| compound | functional | remark | hole barrier from the first layer into the second [eV] |
|---|---|---|---|
| β-In0.25Al0.75GaO3/β-Ga0.5Al1.5O3 interface on a (001) β-Ga2O3 substrate | an ML model of a dielectric-dependent hybrid + SOC | this method failed a lab check | 0.3 |
| NaTa0.25Sb0.75O3/NaNbO3 on PrScO3(001) | an ML model of a dielectric-dependent hybrid + SOC | this method failed a lab check | -0.5 |